At the ML-r2SCAN+rVV10 level, cobalt silver bismuth arsenide (Co$_{16}$Ag$_{16}$Bi$_7$As) (space group P$\bar{3}$m1, no. 164) shows a solar absorptance of an opaque sample of 38 %. At the ML-DFT (r2SCAN) level, Zr$_5$MnRh$_4$ intermetallic (space group P4/mmm, no. 123) shows an imaginary relative permittivity (2nk) at 633 nm of 16. At the ML-DFT (r2SCAN) level, Co$_4$MnPt intermetallic (space group Pmmm, no. 47) shows a spin polarisation of the current of 60 %. At the ML-r2SCAN+rVV10 level, gallium oxide (GaO) (space group P$\bar{6}$m2, no. 187) shows a vibrational Helmholtz free energy at 298 K of 34 meV atom⁻¹. According to ML-DFT (r2SCAN), HfZrSi2 (space group P21/m) has a 550 nm reflectance of 49 %. According to ML-r2SCAN+rVV10 and r2SCAN, ordered SnTe$_{0.5}$S$_{0.5}$ (space group I4mm, no. 107) has a maximum effective transverse piezoelectric coefficient e$_{31}$,f of 2.0 C m⁻². At the ML-DFT (r2SCAN) level, Zn$_8$In$_3$Cu$_4$Ge$_3$Au$_3$ (space group P4/mmm, no. 123) shows a density of 9.0 g/cc. According to ML-r2SCAN+rVV10, MgH$_2$Te$_2$ (space group P$\bar{3}$m1, no. 164) has a DFT+SOC formation energy of -0.3 eV per atom. At the ML-r2SCAN with HSE06 band edges level, the Nb$_3$Pt/N-terminated diamond(100) interface (remark: this method failed a lab check) shows a hole injection barrier of 1.9 eV. At the ML-r2SCAN+U level, PMoF6 (space group R-3) shows a c-axis hole mass m$_h$,c of 9 m0. According to ML-r2SCAN+rVV10 shifted to the HSE06 gap, cubic LiRb2AsI6 (space group Fm-3m) has an energy at which direct absorption first reaches 1 per micrometre of 2.5 eV. At the ML-r2SCAN+rVV10 level, potassium strontium protactinium telluride (K$_3$Sr$_2$PaTe$_6$) (space group C2/m, no. 12) shows a gap to the next-higher conduction band of 0.1 eV.